| crystal | method | remark | barrier height ΦBn [eV] |
|---|---|---|---|
| pyrite-type PdSb2(100)/cubic SiC2N4(111) contact | ML-r2SCAN+rVV10 with HSE06 band edges | this method failed a lab check | 3.37 |